Estimates for ideal, clean interfaces

| Formula | Method | Remark | Work of separation [J/m²] |
|---|---|---|---|
| film of ZrSiSe(001) [P4/nmm] on LiPb(11-20) [R-3m] | ML-estimated r2SCAN+rVV10 | - | 0.63 |
| Cmcm TiSi2(021) on P63mc CdSe(11-20) | ML-estimated r2SCAN+rVV10 | this method failed a lab check: work of separation | 0.8 |
| film of NaInSe2(10-14) [R-3m] on Li2S(110) [Fm-3m] | ML-estimated r2SCAN+rVV10 | - | 0.68 |
| film of ZrMo2(111) [Fd-3m] on ErMg(111) [Pm-3m] | ML-estimated r2SCAN+rVV10 | - | 4.07 |
| Pm-3n Nb3Au(110) on I4/mcm TiSb2(101) | ML-estimated r2SCAN+rVV10 | - | 3.09 |
| film of Ti3AlC2(0001) [P63/mmc] on Tb(10-10) [P63/mmc] | ML-estimated r2SCAN+rVV10 | - | 2.85 |
| Pm-3m Ti3InN(110) on Fd-3m LuRh2(110) | ML-estimated r2SCAN+rVV10 | - | 5.23 |
| film of Ba3MgNb2O9(10-12) [P-3m1] on InN(11-20) [P63mc] | ML-estimated r2SCAN+rVV10 | - | 0.92 |
| Cr(110) in contact with B-terminated aluminium diboride-type YB2(0001) | ML-estimated r2SCAN+rVV10 | this method has passed no lab check, and failed one on pairs that react | 6.17 |
| Sn(100) in contact with anti-rutile-type Ti2N(110) | ML-estimated r2SCAN+rVV10 | this method has passed no lab check, and failed one on pairs that react | 2.7 |
| film of ZrMo2(111) [Fd-3m] on Pd2Si(0001) [P-62m] | ML-estimated r2SCAN+rVV10 | - | 4.09 |
| film of TaSi2(0001) [P6422] on Pb2ZrTiO6(110) [I4mm] [perovskite (100)] | ML-estimated r2SCAN+rVV10 | this method failed a lab check: work of separation | 1.77 |
| Fd-3m Co3O4(100) on I-42d AgGaS2(101) | ML-estimated r2SCAN+rVV10 | - | 1.76 |
| film of YSi2(10-11) [P6/mmm] on Ba2ZrO4(001) [I4/mmm] | ML-estimated r2SCAN+rVV10 | this method failed a lab check: work of separation | 0.76 |
| Fm-3m Ag(111) on Fm-3m NiSi2(111) | ML-estimated r2SCAN+rVV10 | - | 1.99 |
| film of ThO2(111) [Fm-3m] on LiF(100) [Fm-3m] | ML-estimated r2SCAN+rVV10 | - | 0.47 |
| P-62m Pd2Si(0001) on I4/m Nb21S8(100) | ML-estimated r2SCAN+rVV10 | - | 2.93 |
| P63/mmc Co(0001) on F-43m GaSb(100) | ML-estimated r2SCAN+rVV10 | this method failed a lab check: work of separation | 2.09 |
| Fd-3m LiGa(100) on F-43m GaSb(100) | ML-estimated r2SCAN+rVV10 | this method failed a lab check: work of separation | 1.74 |
| film of Ta3B2(111) [P4/mbm] on MgB4(001) [Pnma] | ML-estimated r2SCAN+rVV10 | this method failed a lab check: work of separation | 5.12 |
| Ru(0001) in contact with Mo-terminated CuAl2-type Mo2B(001) | ML-estimated r2SCAN+rVV10 | this method has passed no lab check, and failed one on pairs that react | 5.69 |
| film of Ni3Sn4(20-1) [C2/m] on V3S(101) [I-42m] | ML-estimated r2SCAN+rVV10 | - | 2.76 |
| Ca(001) in contact with Hf-terminated orthorhombic perovskite-type SrHfO3(101) | ML-estimated r2SCAN+rVV10 | this method failed a lab check: a work of adhesion's change between two substrates | 1.15 |
| La(111) in contact with anti-anatase-type Mo2N(101) | ML-estimated r2SCAN+rVV10 | this method has passed no lab check, and failed one on pairs that react | 3.45 |
| film of ZrB12(100) [Fm-3m] on SrWO4(001) [I41/a] | ML-estimated r2SCAN+rVV10 | this method failed a lab check: work of separation | 1.22 |
| film of Nb3S4(10-10) [P63/m] on Al(110) [Fm-3m] | ML-estimated r2SCAN+rVV10 | - | 1.59 |
| film of CuAl(11-2) [C2/m] on RuAl(100) [Pm-3m] | ML-estimated r2SCAN+rVV10 | - | 5.24 |
| C2/m Nb2Se(001) on I4/mcm KInTe2(110) | ML-estimated r2SCAN+rVV10 | this method failed a lab check: work of separation | 0.68 |
| film of Tl(0001) [P63/mmc] on BaCO3(100) [Pnma] | ML-estimated r2SCAN+rVV10 | this method failed a lab check: work of separation | 0.42 |
| film of Ru(10-10) [P63/mmc] on IrF3(01-12) [R-3c] | ML-estimated r2SCAN+rVV10 | this method failed a lab check: work of separation | 1.85 |
| AgMg(110) in contact with delafossite-type PtCoO2(11−20) | ML-estimated r2SCAN+rVV10 | this method has passed no lab check, and failed one on pairs that react | 2.67 |
| I-42d AgGaSe2(101) on P-4m2 AlInP2(100) [zincblende (110)] | ML-estimated r2SCAN+rVV10 | - | 0.76 |